Estimates, from a fitted model

Columns: ML-estimated band-gap energy [eV]; ML-estimated shear modulus [GPa]
AgAsMnS4 = 1.76 15.6
Si3SnTe3.85S0.15 = 0.91 15.7
Yb0.54Bi8.46S6O7.5 = 1.29 28.8
CsLu7Se10.5O0.5 (Cmce, no. 64) = 1.65 24.5
Mo3Co2Se8 = 0.64 32.4
Ag0.94Au0.06FeS2 (I-42d, no. 122) = 0.81 15.3
PrNO4 = 4.21 28.4
Ba3Cr2SO9 = 2.56 41.3